Rough figures, taken from calculations and perturbed at random

1. wurtzite AlN in P63mc, nearest-neighbour configuration of the Ga_Al substitutional defect and the C_N substitutional defect: approximate HSE06 binding energy (attraction positive) for C_N(0) + Ga_Al(0) → C_N–Ga_Al(0) 0.22 eV
2. hafnon (HfSiO4), P_Si-V_O complex: approximate HSE06 neutral-state association energy 2.06 eV
3. wurtzite GaN in P63mc, nearest-neighbor pair of Ca on the Ga site and As substituting for N: approximate HSE06 (remark: As_N–Ca_Ga can rearrange into a lower defect) +1/0 level, VBM-referenced 0.83 eV
4. monoclinic HfO2, Sn_Hf substitutional defect adjacent to a single Nb atom replacing Hf: approximate HSE06 equilibrium binding energy at the conduction band's bottom -0.23 eV